{"formula": "La5B3Ir3Pd6", "sg": "P4/mmm, tetragonal", "xc": "ML-DFT (r2SCAN)", "LSPR quality factor −ε′/ε″ (λ = 633 nm)": 0.0}